Estimates, from a fitted model

Columns: ML-estimated band gap [electron volts]; ML-estimated modulus of rigidity [GPa]; ML-estimated volume per atom [Å³ per atom]; ML-estimated formation enthalpy [eV/atom]
Ru₂SnS₆ | 0.8 47.0 17.71 -0.55
ScTa2AgAs2Se12 | 1.1 17.9 24.3 -0.63
Hf₀.₉₅Cu₀.₀₅S₂ | 1.9 27.2 22.1 -1.7
CoSb₄Ga₈Ag₂Se₈ | 1.0 24.6 25.3 -0.47
In₃Ge₃As₄S₁₄ | 2.5 14.9 24.0 -0.43
Zr₂Ba₂O₇ | 4.7 90 14.87 -3.6
MnKBrCl₂ | 4.7 10.7 26.8 -1.8
Cd₃As₀.₈P₁.₂ | 0.28 23.3 23.9 -0.20